Q: What does ML-r²SCAN+rVV10 give for amorphous Cr44B32Si24 oxide (remark: a learned potential made the glass)?
A: The mean cation coordination number is 4.16.

Task: estimate the ML-r²SCAN+rVV10 result for non-crystalline 78SiO₂–12.8B₂O₃–6.7Na₂O–2.4Al₂O₃ (mol%) (remark: a learned potential made the glass).
Answer: mean cation coordination number 3.94

Task: estimate the ML-r²SCAN+rVV10 result for amorphous In54Zn27Sn19 oxide (remark: a learned potential made the glass).
Answer: mean cation coordination number 5.33

Q: What does ML-r²SCAN+rVV10 give for non-crystalline 82Al₂O₃–10Nb₂O₅–4La₂O₃–4Li₂O (mol%) (remark: a learned potential made the glass)?
A: The mean cation coordination number is 4.80.

Q: What does ML-r²SCAN+rVV10 give for non-crystalline 68.4ZnO–7In₂O₃–13.9GeO₂–10.7SiO₂ (mol%) (remark: a learned potential made the glass)?
A: The mean cation coordination number is 4.41.

Task: estimate the ML-r²SCAN+rVV10 result for non-crystalline 44La₂O₃–26.9HfO₂–23.9SiO₂–5.2Ta₂O₅ (mol%) (remark: a learned potential made the glass).
Answer: mean cation coordination number 6.32

Q: What does ML-r²SCAN+rVV10 give for non-crystalline 48ZnO–40SiO₂–12WO₃ (mol%) (remark: a learned potential made the glass)?
A: The mean cation coordination number is 4.23.

Task: estimate the ML-r²SCAN+rVV10 result for amorphous Bi48Zr46La6 oxide (remark: a learned potential made the glass).
Answer: mean cation coordination number 5.80

Task: estimate the ML-r²SCAN+rVV10 result for non-crystalline TaO₂.₀₇₅N₀.₂₈₃ (remark: a learned potential made the glass).
Answer: mean cation coordination number 5.57

Q: What does ML-r²SCAN+rVV10 give for non-crystalline 69.8Ta₂O₅–27.6SiO₂–2.6Al₂O₃ (mol%) (remark: a learned potential made the glass)?
A: The mean cation coordination number is 5.24.

Q: What does ML-r²SCAN+rVV10 give for non-crystalline 50.3HfO₂–16.1La₂O₃–12.9Ta₂O₅–20.6SiO₂ (mol%) (remark: a learned potential made the glass)?
A: The mean cation coordination number is 6.08.

Q: What does ML-r²SCAN+rVV10 give for amorphous Hf68Y17Zr9Sc6 oxide (remark: a learned potential made the glass)?
A: The mean cation coordination number is 6.43.

Task: estimate the ML-r²SCAN+rVV10 result for amorphous Si48Ba47Ca5 oxynitride with 12% N (remark: a learned potential made the glass).
Answer: mean cation coordination number 5.63

Q: What does ML-r²SCAN+rVV10 give for amorphous Hf94Si6 oxynitride with 28% N (remark: a learned potential made the glass)?
A: The mean cation coordination number is 6.01.

Q: What does ML-r²SCAN+rVV10 give for non-crystalline 90Al₂O₃–10In₂O₃ (mol%) (remark: a learned potential made the glass)?
A: The mean cation coordination number is 4.72.

Task: estimate the ML-r²SCAN+rVV10 result for non-crystalline Al₀.₅Mg₀.₂₉La₀.₂₁O₁.₁₂₅N₀.₁₅₃ (remark: a learned potential made the glass).
Answer: mean cation coordination number 4.84

Q: What does ML-r²SCAN+rVV10 give for non-crystalline 63Y₂O₃–37Nb₂O₅ (mol%) (remark: a learned potential made the glass)?
A: The mean cation coordination number is 6.42.

Q: What does ML-r²SCAN+rVV10 give for non-crystalline 66La₂O₃–34Al₂O₃ (mol%) (remark: a learned potential made the glass)?
A: The mean cation coordination number is 5.84.

Task: estimate the ML-r²SCAN+rVV10 result for non-crystalline 52ZnO–24GeO₂–16WO₃–8ZrO₂ (mol%) (remark: a learned potential made the glass).
Answer: mean cation coordination number 4.62

Q: What does ML-r²SCAN+rVV10 give for non-crystalline 65GeO₂–28MgO–7SrO (mol%) (remark: a learned potential made the glass)?
A: The mean cation coordination number is 4.69.

Q: What does ML-r²SCAN+rVV10 give for non-crystalline 27.3La₂O₃–34.7HfO₂–32ZrO₂–6Nb₂O₅ (mol%) (remark: a learned potential made the glass)?
A: The mean cation coordination number is 6.60.

Task: estimate the ML-r²SCAN+rVV10 result for non-crystalline 88SiO₂–12GeO₂ (mol%) (remark: a learned potential made the glass).
Answer: mean cation coordination number 4.01

Q: What does ML-r²SCAN+rVV10 give for non-crystalline 50.8Al₂O₃–18.6La₂O₃–30.5ZrO₂ (mol%) (remark: a learned potential made the glass)?
A: The mean cation coordination number is 5.38.

Q: What does ML-r²SCAN+rVV10 give for non-crystalline 59.2ZrO₂–23.2Al₂O₃–17.6B₂O₃ (mol%) (remark: a learned potential made the glass)?
A: The mean cation coordination number is 5.09.